Estimates, from a fitted model

For each compound: ML-estimated thermal conductivity [W/(m K)]; ML-estimated Debye temperature [kelvins]; ML-estimated volume per atom [Å³]
Ba0.92Sr0.08ZrO3: 5.2 540 14.72
Nb2CuS6: 4.39 290 19.19
MgMo (space group P2/c): 27.5 340 18.08
Ru2As: 5.9 330 14.13
Pd0.97Pt0.03: 66 270 14.87
ScTl15Ge3Te15: 0.325 110 32.7
KCdBi: 1.34 140 34.8
Ba4Zr3Se10: 0.68 230 29.0
Hf6Sb2Pt: 11.4 260 21.1
BrCo: 3.02 170 21.9
CsPd2Br5: 0.84 120 31.5
LaSiPSe2O3: 2.39 290 18.73
KCaF3: 4.44 420 16.75
SrWO3.4Te0.6: 1.94 250 17.35
SiGe2Se6: 1.64 200 27.1
Sr0.4La0.001F2.6: 1.25 210 15.36
ZnNi2O3: 8.8 530 9.46
YbV4Hg4ClO15: 1.30 280 14.77
AgBeDyP2: 2.96 340 17.58
Rb2Sc6Al10Sn2O27: 3.08 540 12.29
Na2Zn4Si2Te3S6: 1.08 240 23.9
C3V2Al4: 28.3 740 11.65
NbN0.7As0.3: 17.3 490 12.57
CsNa2I3: 0.67 130 40.6